Tl2CrGeTe4 in C2/m
functional: ML-r2SCAN+rVV10
remark: without LO-TO splitting
top zone-centre optical mode: 204 1/cm

Ga2AgSn4Bi8Rh in R3m
functional: ML-r2SCAN+rVV10
B_0: 50.3 GPa

Ag in Pm-3n, dilute Pd solute
functional: ML-r²SCAN
heat of solution ΔH_sol from the pure element: -0.25 eV

crystalline Ru3Zr on top of a-HfO2
functional: ML-r²SCAN
remark: a learned potential made the glass; this method failed a lab check
effective work function (EWF): 4.12 eV